{"formula": "Cu2CdSnSe4", "sg": "I-42m, tetragonal", "case": "missing Cd atom, at the chemical potential limit most favorable to the defect", "xc": "ML-r2SCAN with HSE06 band edges", "remark": "further charges may be stable", "ΔH_f (E_F = E_VBM + E_g/2) [eV]": 1.3}
{"formula": "Cu2GeS3", "sg": "Cc", "case": "interstitial Fe", "xc": "an ML model of the study of a defect (r2SCAN, against HSE06's band edges)", "remark": "further charges may be stable", "E_f(defect) at E_F = (E_V + E_C)/2 for the most favorable chemical potentials [eV]": 2.5}
{"formula": "GeSi2As3", "sg": "C2/m, monoclinic", "case": "N-on-As substitution, at the chemical potential limit most favorable to the defect", "xc": "ML-r2SCAN+rVV10 with HSE06 band edges", "remark": "further charges may be stable", "ΔH_f (E_F = E_VBM + E_g/2) [eV]": 2.0}
{"formula": "ThVO4", "sg": "I4_1/amd, tetragonal", "case": "O on the vanadium site, at the chemical potential limit most favorable to the defect", "xc": "ML-r2SCAN with HSE06 band edges", "remark": "further charges may be stable", "ΔH_f (E_F = E_VBM + E_g/2) [eV]": 4.5}
{"formula": "Bi2Te2S", "sg": "R-3m, rhombohedral", "case": "Se-on-Te substitution, at the chemical potential limit most favorable to the defect", "xc": "ML-r2SCAN+rVV10 with HSE06 band edges", "remark": "further charges may be stable", "ΔH_f (E_F = E_VBM + E_g/2) [eV]": 0.1}
{"formula": "InAl7As8", "sg": "F-43m, cubic", "case": "Pr-on-In substitution, at the chemical potential limit most favorable to the defect", "xc": "ML-r2SCAN with HSE06 band edges", "remark": "further charges may be stable", "ΔH_f (E_F = E_VBM + E_g/2) [eV]": 2.4}
{"formula": "foordite (SnNb2O6)", "case": "Pm-on-Nb substitution, at the chemical potential limit most favorable to the defect", "xc": "ML-r2SCAN with HSE06 band edges", "remark": "further charges may be stable", "ΔH_f (E_F = E_VBM + E_g/2) [eV]": 1.8}
{"formula": "MgHgSe2", "sg": "P-4m2, tetragonal", "case": "Cd-on-Mg substitution, at the chemical potential limit most favorable to the defect", "xc": "ML-r2SCAN+rVV10 with HSE06 band edges", "remark": "further charges may be stable", "ΔH_f (E_F = E_VBM + E_g/2) [eV]": 0.0}
{"formula": "Zn2BeO3", "sg": "Imm2, orthorhombic", "case": "F-on-O substitution, at the chemical potential limit most favorable to the defect", "xc": "ML-r2SCAN with HSE06 band edges", "remark": "further charges may be stable", "ΔH_f (E_F = E_VBM + E_g/2) [eV]": -0.4}
{"formula": "Sc4In2O9", "sg": "P-3c1", "case": "Mg on Sc's site, in the growth that favours it most", "xc": "ML-r2SCAN with HSE06 band edges", "remark": "further charges may be stable", "ΔH_f (E_F = E_VBM + E_g/2) [eV]": -0.1}
{"formula": "Tl2RuV(PO4)3", "sg": "Cc", "case": "Si on P's site", "xc": "an ML model of the study of a defect (r2SCAN, against HSE06's band edges)", "remark": "further charges may be stable", "E_f(defect) at E_F = (E_V + E_C)/2 for the most favorable chemical potentials [eV]": 0.9}
{"formula": "Rb2AuVS4", "sg": "Fddd, orthorhombic", "case": "missing Au atom, at the chemical potential limit most favorable to the defect", "xc": "ML-r2SCAN+rVV10 with HSE06 band edges", "remark": "further charges may be stable", "ΔH_f (E_F = E_VBM + E_g/2) [eV]": 0.3}
{"formula": "Ca2Hf3O8", "sg": "C2/m", "case": "interstitial H", "xc": "an ML model of the study of a defect (r2SCAN, against HSE06's band edges, with one trapped carrier's self-interaction removed)", "remark": "further charges may be stable", "E_f(defect) at E_F = (E_V + E_C)/2 for the most favorable chemical potentials [eV]": 0.6}
{"formula": "BaTi3Te12P4", "sg": "R3", "case": "P vacancy, in the growth that favours it most", "xc": "ML-r2SCAN+rVV10 with HSE06 band edges", "remark": "further charges may be stable", "ΔH_f (E_F = E_VBM + E_g/2) [eV]": 1.1}
{"formula": "SrSi(PO4)2", "sg": "C2/m, monoclinic", "case": "missing O atom, at the chemical potential limit most favorable to the defect", "xc": "ML-r2SCAN with HSE06 band edges", "remark": "further charges may be stable", "ΔH_f (E_F = E_VBM + E_g/2) [eV]": 1.5}
{"formula": "KTl3(SeO3)2", "sg": "C2/m, monoclinic", "case": "Cl-on-O substitution", "xc": "an ML model of the study of a defect (r2SCAN, against HSE06's band edges, with one trapped carrier's self-interaction removed)", "remark": "further charges may be stable", "E_f(defect) at E_F = (E_V + E_C)/2 for the most favorable chemical potentials [eV]": 1.5}
{"formula": "Y2O3", "sg": "P-3m1", "case": "Mg on Y's site, in the growth that favours it most", "xc": "ML-r2SCAN with HSE06 band edges", "remark": "further charges may be stable", "ΔH_f (E_F = E_VBM + E_g/2) [eV]": 0.0}
{"formula": "CuInN2", "sg": "R-3m, rhombohedral", "case": "missing In atom, at the chemical potential limit most favorable to the defect", "xc": "ML-r2SCAN with HSE06 band edges", "remark": "further charges may be stable", "ΔH_f (E_F = E_VBM + E_g/2) [eV]": 3.8}
{"formula": "YNiSb", "sg": "F-43m", "case": "Mg on Sb's site, in the growth that favours it most", "xc": "ML-r2SCAN with HSE06 band edges", "remark": "further charges may be stable", "ΔH_f (E_F = E_VBM + E_g/2) [eV]": 1.8}
{"formula": "CdSbP", "sg": "C2", "case": "As on P's site, in the growth that favours it most", "xc": "ML-r2SCAN+rVV10 with HSE06 band edges", "remark": "further charges may be stable", "ΔH_f (E_F = E_VBM + E_g/2) [eV]": 0.0}
{"formula": "Zn2WO4", "sg": "C2/c, monoclinic", "case": "Ru-on-W substitution, at the chemical potential limit most favorable to the defect", "xc": "ML-r2SCAN with HSE06 band edges", "remark": "further charges may be stable", "ΔH_f (E_F = E_VBM + E_g/2) [eV]": 2.3}
{"formula": "La2TiS5", "sg": "Pnma, orthorhombic", "case": "Ti on the La site, at the chemical potential limit most favorable to the defect", "xc": "ML-r2SCAN with HSE06 band edges", "remark": "further charges may be stable", "ΔH_f (E_F = E_VBM + E_g/2) [eV]": 1.4}
{"formula": "Pb2InPaS6", "sg": "P2_1/c, monoclinic", "case": "La-on-S substitution, at the chemical potential limit most favorable to the defect", "xc": "ML-r2SCAN with HSE06 band edges", "remark": "further charges may be stable", "ΔH_f (E_F = E_VBM + E_g/2) [eV]": 3.0}